Surrogate-model predictions

With surrogate hybrid DFT (HSE06), we obtain for an As$_{C}$-Cl$_{C}$ pair in beta-SiC (remark: shallow levels aren't counted) an ε(4+/3+) − E$_v$ of 0.92 eV.